According to ML-r2SCAN+rVV10, MoSe2 (0001) (P63/mmc) grown on TiCoSb (110) (F-43m) (remark: this method failed a lab check) has a work of separation of 0.77 J/m^2.
According to ML-r2SCAN+rVV10, NbB (111) (Cmcm) grown on La4Ti3O12 (01-12) (R-3) (remark: this method failed a lab check) has a work of separation of 1.74 J/m^2.
At the ML-r2SCAN+rVV10 level, PaIr3 (100) (Pm-3m) grown on Lu (10-10) (P63/mmc) (remark: this method failed a lab check) shows a work of separation of 5.47 J/m^2.
At the ML-r2SCAN+rVV10 level, Al (100) (Fm-3m) grown on MoO3 (100) (Pnma) (remark: this method failed a lab check) shows a work of separation of 2.20 J/m^2.
At the ML-r2SCAN+rVV10 level, Fdd2 Sr3P4(010) on P42/mnm MgF2(101) (remark: this method failed a lab check) shows a work of separation of 0.64 J/m^2.
According to ML-r2SCAN+rVV10, Fm-3m Cu(111) on P-3m1 CaMg2As2(10-11) (remark: this method failed a lab check) has a work of separation of 1.22 J/m^2.
According to ML-r2SCAN+rVV10, TiN (100) (Fm-3m) grown on LaLuO3 (111) (Pnma) (remark: this method failed a lab check) has a work of separation of 1.33 J/m^2.
According to ML-r2SCAN+rVV10, MgV2O6 (001) (C2/m) grown on MoS2 (0001) (R3m) (remark: this method failed a lab check) has a work of separation of 0.30 J/m^2.
According to ML-r2SCAN+rVV10, ScAl3 (100) (Pm-3m) grown on CrB4 (101) (Pnnm) (remark: this method failed a lab check) has a work of separation of 3.13 J/m^2.
At the ML-r2SCAN+rVV10 level, Cu6Sn5 (110) (C2/c) grown on Ba5Sb4 (100) (Cmce) (remark: this method failed a lab check) shows a work of separation of 1.28 J/m^2.
At the ML-r2SCAN+rVV10 level, TmAu (110) (Pm-3m) grown on La (0001) (P63/mmc) (remark: this method failed a lab check) shows a work of separation of 2.00 J/m^2.
According to ML-r2SCAN+rVV10, Ir3Si4 (100) (Pnma) grown on SiO2 (10-10) (P3221) (remark: this method failed a lab check) has a work of separation of 2.83 J/m^2.
According to ML-r2SCAN+rVV10, HfRu (111) (Pm-3m) grown on Ni2B (110) (I4/mcm) (remark: this method failed a lab check) has a work of separation of 5.26 J/m^2.
At the ML-r2SCAN+rVV10 level, PaN (111) (Fm-3m) grown on MoTe2 (0001) (P63/mmc) (remark: this method failed a lab check) shows a work of separation of 1.48 J/m^2.
According to ML-r2SCAN+rVV10, Sb2S3 (100) (Pnma) grown on BaCu2O2 (100) (I41/amd) (remark: this method failed a lab check) has a work of separation of 0.65 J/m^2.
At the ML-r2SCAN+rVV10 level, Nd (0001) (P63/mmc) grown on RuO2 (110) (P42/mnm) (remark: this method failed a lab check) shows a work of separation of 5.26 J/m^2.
According to ML-r2SCAN+rVV10, Hf3AlN (010) (Cmcm) grown on SrO (100) (Fm-3m) (remark: this method failed a lab check) has a work of separation of 1.47 J/m^2.
According to ML-r2SCAN+rVV10, P63/mcm Zr5Al3C(10-10) on Fm-3m Xe(100) (remark: this method failed a lab check) has a work of separation of 0.13 J/m^2.
According to ML-r2SCAN+rVV10, NaLuS2 (10-14) (R-3m) grown on La4Ti3O12 (0001) (R-3) (remark: this method failed a lab check) has a work of separation of 1.21 J/m^2.
At the ML-r2SCAN+rVV10 level, Y2C (10-14) (R-3m) grown on TaN (100) (Fm-3m) (remark: this method failed a lab check) shows a work of separation of 2.41 J/m^2.
According to ML-r2SCAN+rVV10, Ti3AlC2 (0001) (P63/mmc) grown on In2Ge2O7 (110) (C2/m), coincidence cell 3 (remark: this method failed a lab check) has a work of separation of 4.31 J/m^2.
At the ML-r2SCAN+rVV10 level, P6222 NbGe2(10-10) on Pmn21 AgCu2PS4(110) (remark: this method failed a lab check) shows a work of separation of 1.39 J/m^2.
According to ML-r2SCAN+rVV10, Sb2Te (0001) (P-3m1) grown on TiO2 (110) (P42/mnm) (remark: this method failed a lab check) has a work of separation of 0.33 J/m^2.
According to ML-r2SCAN+rVV10, Pmmn Cu3Ge(001) on Ia-3 AgSbF6(110) (remark: this method failed a lab check) has a work of separation of 0.80 J/m^2.